## TiBi12O20 [I23, #197]
ML-r2SCAN meta-GGA results
mean linear CTE at 300 K: 16.7 ×10⁻⁶ K⁻¹

## Ga8ZrC7 [R-3m, #166]
ML-r2SCAN meta-GGA results
mean linear CTE at 300 K: 7.1 ×10⁻⁶ K⁻¹

## Al12Fe9Si8Rh2 [I4/mmm, #139]
ML-r²SCAN, quasi-harmonic to first order results
mean linear thermal expansion coefficient at 300 K from r2SCAN: 8.8 ×10⁻⁶ K⁻¹

## manganese silicide [P213, #198]
ML-r²SCAN, quasi-harmonic to first order results
mean linear thermal expansion coefficient at 300 K from r2SCAN: 9.7 ×10⁻⁶ K⁻¹

## Sn3Se4 [C2/m, #12]
ML-r²SCAN, quasi-harmonic to first order results
mean linear thermal expansion coefficient at 300 K from r2SCAN: 16.5 ×10⁻⁶ K⁻¹

## vanadium diboride [P6/mmm, #191]
ML-r2SCAN meta-GGA results
mean linear CTE at 300 K: 6.0 ×10⁻⁶ K⁻¹

## Sr2Cd2SnGeO8 [I-42d]
ML-r²SCAN, quasi-harmonic to first order results
mean linear thermal expansion coefficient at 300 K from r2SCAN: 8.2 ×10⁻⁶ K⁻¹

## W8In4Sc3 [P3221, #154]
ML-r2SCAN meta-GGA results
mean linear CTE at 300 K: 7.3 ×10⁻⁶ K⁻¹

## HfBa2O4 [Pbca, #61]
ML-r²SCAN, quasi-harmonic to first order results
mean linear thermal expansion coefficient at 300 K from r2SCAN: 8.8 ×10⁻⁶ K⁻¹

## Ta23In4S18N10 [P-6]
ML-r²SCAN, quasi-harmonic to first order results
mean linear thermal expansion coefficient at 300 K from r2SCAN: 7.6 ×10⁻⁶ K⁻¹

## BeNiSi [Aea2, #41]
ML-r²SCAN, quasi-harmonic to first order results
mean linear thermal expansion coefficient at 300 K from r2SCAN: 9.8 ×10⁻⁶ K⁻¹

## Al8Ir16ZrW7 [Fm-3m, #225]
ML-r²SCAN, quasi-harmonic to first order results
mean linear thermal expansion coefficient at 300 K from r2SCAN: 6.8 ×10⁻⁶ K⁻¹

## Sc3Y4LaTe4O24 [R3, #146]
ML-r²SCAN, quasi-harmonic to first order results
mean linear thermal expansion coefficient at 300 K from r2SCAN: 5.3 ×10⁻⁶ K⁻¹

## Ti3HfLi16Si8 [P1, #1]
ML-r²SCAN, quasi-harmonic to first order results
mean linear thermal expansion coefficient at 300 K from r2SCAN: 20.7 ×10⁻⁶ K⁻¹

## FeZr5Sb3 [P63/mcm, #193]
ML-r2SCAN meta-GGA results
mean linear CTE at 300 K: 9.7 ×10⁻⁶ K⁻¹

## Bi8Ga3Nb21 [R-3m, #166]
ML-r2SCAN meta-GGA results
mean linear CTE at 300 K: 8.4 ×10⁻⁶ K⁻¹

## CrSc3S6 [R-3, #148]
ML-r²SCAN+rVV10 results
mean linear CTE at 300 K: 9.4 ×10⁻⁶ K⁻¹

## Ca2BaTe3 [P-3m1, #164]
ML-r²SCAN+rVV10 results
mean linear CTE at 300 K: 13.6 ×10⁻⁶ K⁻¹

## Ta5N3 [P321]
ML-r2SCAN meta-GGA results
mean linear CTE at 300 K: 4.9 ×10⁻⁶ K⁻¹

## S3Au [Pm-3n, #223]
ML-r2SCAN meta-GGA results
mean linear CTE at 300 K: 14.9 ×10⁻⁶ K⁻¹

## NiCu4O5 [P42/m, #84]
ML-r²SCAN, quasi-harmonic to first order results
mean linear thermal expansion coefficient at 300 K from r2SCAN: 7.4 ×10⁻⁶ K⁻¹

## CaLi4As2 [R-3m, #166]
ML-r2SCAN meta-GGA results
mean linear CTE at 300 K: 22.4 ×10⁻⁶ K⁻¹

## ZrScC [P21/c, #14]
ML-r²SCAN, quasi-harmonic to first order results
mean linear thermal expansion coefficient at 300 K from r2SCAN: 6.2 ×10⁻⁶ K⁻¹

## Sr3Y2Cu2PtO10 [C2/m]
ML-r2SCAN meta-GGA results
mean linear CTE at 300 K: 10.5 ×10⁻⁶ K⁻¹